# A fitted model's guesses for real and hypothetical materials (not first-principles results)

Li(110) bonded to ZnTiO3(0001) / ML-r2SCAN+rVV10 with HSE06 band edges / electron barrier 0.67 eV
La6AgSn (I4/mmm), (100) surface / ML-r2SCAN meta-GGA / work function 2.93 eV
nickel manganese rhodium oxide (Ni2MnRhO6) (Fmmm) / ML-r2SCAN+U / formation energy -1.26 eV per atom
amorphous Co82Zr14Fe4 / ML-r2SCAN meta-GGA (remark: a learned potential made the glass; the modulus is about 15% above a fully relaxed glass's) / Young's modulus 143 GPa
manganese gallium oxide (MnGa2O4) (Imma), (001) slab / ML-r2SCAN meta-GGA / ionization potential 6.38 eV
SrGe4O9 (P321), Sr vacancy (V(Sr)) diffusion, ion charge: 2, path: the easiest / ML-HSE06 on a learned potential's paths / migration barrier 1.47 eV
YV11Co3Ge22 (P21/m) / ML-r2SCAN meta-GGA / bulk modulus 133 GPa
ZnAl2GeSb2As2 (P2_1), temperature: 300 / ML-r2SCAN meta-GGA / mean lattice thermal conductivity with one isotope of each element at 300 K by the Boltzmann equation in r2SCAN 19.5 W/(m K)
Ba2Tl2GeSe5 (P-1) / ML-r2SCAN and r2SCAN+rVV10 / electronic permittivity 6.53
Ag2HgGeSeS3 (Pc) / ML-r2SCAN+rVV10 / hole mass 1.08 m_e
BaSb2F8 (C2/m), Ba vacancy / ML-r2SCAN with HSE06 band edges (remark: further charges may be stable) / transition level above valence band (0/-1) 1.25 eV
ZrTeSe homobilayer / ML-r2SCAN+rVV10 (remark: this method failed a lab check) / work of separation 0.295 J/m²
Ag7In10Y42La5Ba (Cm) / ML-HSE06 hybrid DFT / estimated band gap 0.00 eV
Sc6AsS5 (C2/m) / ML-DFT (PBEsol) / formation energy -1.94 eV per atom
PbSiO4 (I4_1/amd) / ML-DFT (PBEsol) / static dielectric constant 16.2
lithium barium gadolinium sulfide (LiBaGdS3) (Cmcm) / ML-r2SCANh / static dielectric constant 13.7
BaPt2Si2 (I4/mmm) / ML-r2SCAN meta-GGA / mean linear thermal expansion at 300 K 13.5 ppm/K
Rh2Sn on AlN(10-10) / ML-r2SCAN with HSE06 band edges (remark: this method failed a lab check) / electron barrier 3.22 eV
CuBa4O5 (P3m1), Ba vacancy / ML-HSE06 hybrid DFT (remark: further charges may be stable) / transition level above valence band (0/-1) 0.43 eV
strontium aluminum arsenide (SrAlAs) (Pnma), (101) slab / an ML model of the study of adsorption in HSE06+D4 (starting from r2SCAN's structures) / adsorption energy of NH3 by HSE06+D4 -0.93 eV
a-Dy0.9Ca0.1O1.45 gate dielectric on GaN / ML-r2SCAN with hybrid band edges (remark: a learned potential made the glass; this method failed a lab check; 4f levels left out) / electron barrier 1.26 eV
GaIn2Tl6Ta3I12 (P-1) / ML-r2SCAN+rVV10 / hole mass 1.48 m_e
a-Ge19Si14Te67 / ML-r2SCAN+D3 (remark: a learned potential made the glass) / formation energy 0.05 eV/atom
Sn2Ga2S5 homobilayer / ML-r2SCAN+rVV10 (remark: this method failed a lab check) / work of separation 0.331 J/m²